Calculated results with some random noise added

crystal & case & theory & result \\
\hline
sapphire (aluminum oxide) & nearest-neighbor La(Al)–Si(Al) pair & approximate HSE & ε(2+/3+) − Ev 0.18 eV \\
w-aluminum nitride & nearest-neighbor C(N)–Ge(Al) pair & approximate HSE & ε(0/1+) − Ev 0.65 eV \\